These calculated values have been blurred a little, so none is exact

[approximate HSE06] zinc-blende GaAs, Cu–Si defect pair (Cu_Ga–Si_As) (remark: Cu_Ga–Si_As can rearrange into a lower defect): pairing energy ((Cu_Ga–Si_As)⁻ formed from Cu_Ga⁰ + Si_As⁻, positive if bound) = 0.69 eV
[approximate HSE06] zircon-type HfSiO4, Al–Ti defect pair (Al_Si–Ti_Hf): pairing energy (neutral pair from neutral constituents, positive if bound) = 0.55 eV
[approximate HSE06] zinc-blende InP in F-43m, C–C defect pair (C_P–C_P) (remark: at or just beyond a band edge in HSE06): (4+/2+) transition level below the conduction band = 1.26 eV
[approximate HSE06] cubic Y2O3 in Ia-3, F–Zr defect pair (F_O–Zr_Y): pairing energy ((F_O–Zr_Y)⁰ formed from F_O⁻ + Zr_Y⁺, positive if bound) = 0.72 eV